Properties predicted by machine learning for possibly hypothetical materials (not calculations)

Y2Mg3Co2Ga (Cm) | ML-r²SCAN | interband ε2 (0.75 eV): 45.9
orthorhombic AlHoGe (Cmcm, #63) | ML-r²SCAN | interband ε2 (0.75 eV): 21.0
cubic ZnAgYSr (F$\bar{4}$3m, #216) | ML-r²SCAN | interband ε2 (0.75 eV): 47.5
TiAu6Li (P4/mmm) | ML-r²SCAN | interband ε2 (0.75 eV): 48.0
tetragonal Sr$_{3}$Sb$_{2}$As$_{6}$PdAu$_{8}$ (P4/mmm, #123) | ML-r²SCAN | interband ε2 (0.75 eV): 31.9
Sr3ZnAs2Pt5 (C2/m) | ML-r2SCAN+rVV10 | interband ε2 (0.75 eV): 29.5
LaYZnAu (Amm2) | ML-r²SCAN | interband ε2 (0.75 eV): 58
Nb5Ir4Pt (P4/mmm) | ML-r²SCAN | interband ε2 (0.75 eV): 31.1
orthorhombic Ru$_{3}$V$_{2}$Si (Cmmm, #65) | ML-r²SCAN | interband ε2 (0.75 eV): 28.7
tetragonal GeTaAs$_{2}$ (I4$_{1}$/amd, #141) | ML-r²SCAN | interband ε2 (0.75 eV): 32.1
tetragonal SnAl$_{2}$Au$_{7}$ (I4/mmm, #139) | ML-r²SCAN | interband ε2 (0.75 eV): 75
orthorhombic Ir$_{3}$Nb$_{2}$Ti (Cmmm, #65) | ML-r²SCAN | interband ε2 (0.75 eV): 39.2
orthorhombic Cu$_{2}$BaAs$_{4}$ (Fddd, #70) | ML-r²SCAN | interband ε2 (0.75 eV): 13.4
monoclinic SnPdNb$_{2}$ (C2/m, #12) | ML-r²SCAN | interband ε2 (0.75 eV): 46.4
tetragonal YbSn$_{3}$Au$_{4}$La$_{2}$ (P$\bar{4}$m2, #115) | ML-r²SCAN | interband ε2 (0.75 eV): 38.2
monoclinic Sn$_{2}$InPd$_{4}$Ca (C2/c, #15) | ML-r²SCAN | interband ε2 (0.75 eV): 34.6
orthorhombic Zn$_{4}$Mo$_{4}$Y$_{3}$ (Immm, #71) | ML-r²SCAN | interband ε2 (0.75 eV): 45.3
monoclinic Al$_{7}$Sn$_{4}$Y$_{3}$ (C2/m, #12) | ML-r²SCAN | interband ε2 (0.75 eV): 69
Nb3CMn (Cmcm) | ML-r²SCAN | interband ε2 (0.75 eV): 54
orthorhombic SrBaGe$_{3}$ (Cmmm, #65) | ML-r²SCAN | interband ε2 (0.75 eV): 20.0
orthorhombic Ga$_{3}$Nb$_{20}$B (Cmmm, #65) | ML-r²SCAN | interband ε2 (0.75 eV): 73
monoclinic W$_{2}$Ba$_{2}$N$_{5}$ (C2/m, #12) | ML-r²SCAN | interband ε2 (0.75 eV): 1.06
HfTa2As (Cmcm) | ML-r²SCAN | interband ε2 (0.75 eV): 37.6
Ba5Si2Sb (I4/mcm) | ML-r²SCAN | interband ε2 (0.75 eV): 7.4
tetragonal PdRu$_{4}$Lu$_{5}$ (P4/mmm, #123) | ML-r²SCAN | interband ε2 (0.75 eV): 27.8
monoclinic Cu$_{3}$Pd$_{2}$Sr$_{2}$ (C2/m, #12) | ML-r²SCAN | interband ε2 (0.75 eV): 37.2
tetragonal Zn$_{2}$Rh$_{2}$La (P4/mbm, #127) | ML-r²SCAN | interband ε2 (0.75 eV): 24.6
rhombohedral Mo$_{9}$Fe$_{9}$La$_{4}$Ca$_{2}$ (R$\bar{3}$m, #166) | ML-r²SCAN | interband ε2 (0.75 eV): 58
La2NbRu3 (Cmmm) | ML-r²SCAN | interband ε2 (0.75 eV): 37.3
tetragonal Au$_{3}$Ca (I4/mmm, #139) | ML-r²SCAN | interband ε2 (0.75 eV): 32.8
Ir5Ni (P4/mmm) | ML-r²SCAN | interband ε2 (0.75 eV): 103
tetragonal Zn$_{5}$SrBa$_{4}$ (P4/mmm, #123) | ML-r²SCAN | interband ε2 (0.75 eV): 34.8